# Values estimated by a neural network for possibly hypothetical materials (not first-principles results)

| crystal | space group | functional | result |
|---|---|---|---|
| As₃Ba₂Ir₄Sb | P4̄m2, no. 115 | ML-DFT-r2SCAN | maximum Drude plasma frequency 4.17 eV |
| intermetallic Sr₂RhSn₂ | C2/m, no. 12 | ML-DFT-r2SCAN | interband contribution to ε2 at 2 eV 13.1 |
| platinum aluminum oxide (Pt₅Al₆O₁₂) | P6̄2m, no. 189 | ML-DFT-r2SCAN | ΘD 518 K |
| sodium chromium tin oxide (Na₂Cr₂SnO₆) | C2/m, no. 12 | ML-r²SCAN+U shifted to the HSE06 gap | direct absorption edge (α = 10 μm⁻¹) 5.43 eV |
| calcium gallium oxide (CaGa₂O₄) | Pna2₁, no. 33 | ML-DFT-r2SCAN | birefringence 0.027 |
| intermetallic Zn₄ZrRh₅ | P4/mmm, no. 123 | ML-DFT-r2SCAN | ratio of absorption cross-section to particle volume for a small sphere suspended in water at wavelengths of 700 to 1350 nm 6.29 μm²/μm³ |
| AcK₃Se₄Te₂Y₂ | Pc, no. 7 | ML-DFT-r2SCAN | magnetic moment per atom 0.000 Bohr magnetons per atom |
| intermetallic Sr₃Co₂Sn₇ | F222, no. 22 | ML-DFT-r2SCAN | stiffness coefficient c11 89 GPa |
| intermetallic Ca₄Cu₂Zn₃ | C2/m, no. 12 | ML-DFT-r2SCAN | interband contribution to ε2 at 5 eV 3.55 |
| Dy₃S₃Sb | P1̄, no. 2 | ML-DFT-r2SCAN | ionic dielectric constant 10.9 |
| SrAl3Ge14Rh7 | P4/nmm | ML-DFT-r2SCAN | R_min at the reflectivity dip 48.2 % |
| Y4BaInAl2 | Pnma | ML-DFT-r2SCAN | rms Fermi velocity ⟨v_F²⟩^(1/2) 2.29 ×10⁵ m/s |
| C₂GaSeTi₄ | P6̄m2, no. 187 | ML-DFT-r2SCAN | stiffness coefficient c11 326 GPa |
| Nb₇Ni₈PdSn₆Zr₄₂ | Pm3̄, no. 200 | ML-DFT-r2SCAN | stiffness coefficient c12 84 GPa |
| intermetallic LaMgCo | Cmcm, no. 63 | ML-DFT-r2SCAN | stiffness coefficient c33 72 GPa |
| intermetallic Ca₂Pd₂Ag₃ | C2/m, no. 12 | ML-DFT-r2SCAN | optical reflectivity R at 450 nm 45.5 % |